Li(110) on B-ended HfB2(0001) (aluminium diboride structure)
functional: ML-r2SCAN+rVV10
remark: this method failed a lab check
work of separation: 3.95 J/m²

(Ca,Bi)O_x-inserted amorphous SiO2/HfO2 (inserted cations: 50% Ca, 50% Bi)
functional: ML-DFT (r2SCAN)
remark: a learned potential made the glass; this method failed a lab check; the HfO2 is largely crystalline
threshold shift: -0.858 V